Estimated by a model fitted to DFT

ZnWO4(010) covered by Ba(110)
functional: estimated r2SCAN+rVV10
remark: this method failed a lab check: a work of adhesion's change between two substrates
interface separation energy: 1.45 J/m²

Sr-terminated SrHfO3(010) covered by La(001)
functional: estimated r2SCAN+rVV10
remark: this method failed a lab check: a work of adhesion's change between two substrates
interface separation energy: 1.2 J/m²

I4/mmm Ca4Sb2O(001) on P42/ncm AuBr(001)
functional: estimated r2SCAN+rVV10
work of separation per unit area: 0.33 J/m²

P4/nmm LaOCl(001) on I41/a BaWO4(001)
functional: estimated r2SCAN+rVV10
work of separation per unit area: 0.7 J/m²

Ag2O(110) on top of cubic CdS(110)
functional: estimated r2SCAN+rVV10
work of separation per unit area: 1.09 J/m²

LiC(011) on top of NaYS2(10-14)
functional: estimated r2SCAN+rVV10
work of separation per unit area: 0.58 J/m²

Fd-3m LaRu2(111) on Fm-3m PbTe(111)
functional: estimated r2SCAN+rVV10
remark: this method failed a lab check: work of separation
work of separation per unit area: 2.24 J/m²

KCl(100) on top of TaRuSb(110)
functional: estimated r2SCAN+rVV10
work of separation per unit area: 0.52 J/m²